compound & method & remark & result \\
\hline
amorphous Si85Mg15 oxynitride with 26% N & ML-HSE06 & a learned potential made the glass & predicted E$_{gap}$ (incl. tail states) 4.65 eV \\
glassy Si$_{0.81}$Ta$_{0.13}$Al$_{0.06}$O$_{1.018}$N$_{0.678}$ & ML-HSE06 & a learned potential made the glass & predicted E$_{gap}$ (incl. tail states) 3.41 eV \\
glassy Si$_{0.51}$Al$_{0.49}$O$_{1.233}$N$_{0.348}$ & ML-HSE06 & a learned potential made the glass & predicted E$_{gap}$ (incl. tail states) 4.61 eV \\
glassy (Y$_{2}$O$_{3}$)$_{0.263}$(SiO$_{2}$)$_{0.496}$(Al$_{2}$O$_{3}$)$_{0.211}$(Ta$_{2}$O$_{5}$)$_{0.03}$ & ML-r2SCAN & a learned potential made the glass & predicted E$_{gap}$ (incl. tail states) 4.45 eV \\
amorphous Ge22Sb24Ta4Te38S12 & ML-r2SCAN+D3 & a learned potential made the glass & predicted bandgap energy with band tails omitted 1.09 eV \\
glassy (Al$_{2}$O$_{3}$)$_{0.4}$(SiO$_{2}$)$_{0.519}$(La$_{2}$O$_{3}$)$_{0.081}$ & ML-HSE06 & a learned potential made the glass & predicted E$_{gap}$ (incl. tail states) 5.54 eV \\
glassy Si$_{0.74}$Sc$_{0.17}$La$_{0.09}$O$_{1.603}$N$_{0.178}$ & ML-HSE06 & a learned potential made the glass & predicted E$_{gap}$ (incl. tail states) 4.92 eV \\
glassy Ga$_{9}$Si$_{20}$Sb$_{8}$Se$_{63}$ (at.%) & ML-r2SCAN+D3 & a learned potential made the glass & predicted bandgap energy with band tails omitted 2.01 eV \\